Machine-learning estimates for possibly hypothetical materials:

La<sub>6</sub>SiSc<sub>3</sub>S<sub>2</sub> (C2/m) | ML-r2SCAN+rVV10 | width of hyperbolic range: 0.000 eV
Y<sub>2</sub>Ni<sub>3</sub>Rh (R-3m) | ML-DFT-r2SCAN | width of hyperbolic range: 0.000 eV
Ba<sub>4</sub>GaCo<sub>2</sub>Ge<sub>4</sub>Ir (C2) | ML-DFT-r2SCAN | width of hyperbolic range: 0.000 eV
NiSc2Nb2Ge3 (Amm2) | ML-DFT-r2SCAN | width of hyperbolic range: 0.000 eV
CuSc<sub>2</sub>Co<sub>2</sub> (I4/mmm) | ML-DFT-r2SCAN | width of hyperbolic range: 0.000 eV
SrAu<sub>2</sub>Sn<sub>2</sub> (P-3m1) | ML-DFT-r2SCAN | width of hyperbolic range: 0.000 eV
W<sub>2</sub>Al<sub>3</sub> (P4/m) | ML-DFT-r2SCAN | width of hyperbolic range: 0.000 eV
SrCa<sub>2</sub>Al (P4/mmm) | ML-DFT-r2SCAN | width of hyperbolic range: 0.000 eV
SrIn2GaAl (P4/nmm) | ML-DFT-r2SCAN | width of hyperbolic range: 0.197 eV
SrIrSn<sub>3</sub> (Cmmm) | ML-DFT-r2SCAN | width of hyperbolic range: 0.000 eV
Zr<sub>4</sub>Sn<sub>2</sub>SbTe (P-6m2) | ML-DFT-r2SCAN | width of hyperbolic range: 0.000 eV
Zn5Au4 (I4/mmm) | ML-DFT-r2SCAN | width of hyperbolic range: 0.000 eV
La<sub>5</sub>Zn<sub>11</sub>SiAu<sub>6</sub> (Pnma) | ML-DFT-r2SCAN | width of hyperbolic range: 0.000 eV
MgZn<sub>5</sub>Ga<sub>4</sub> (P4/mmm) | ML-DFT-r2SCAN | width of hyperbolic range: 0.000 eV
Ra<sub>5</sub>Sn<sub>10</sub>Pd<sub>5</sub>Pt<sub>2</sub>Au<sub>3</sub> (I4/mmm) | ML-DFT-r2SCAN | width of hyperbolic range: 0.000 eV
Ca<sub>2</sub>InZn<sub>2</sub> (C2/c) | ML-DFT-r2SCAN | width of hyperbolic range: 0.000 eV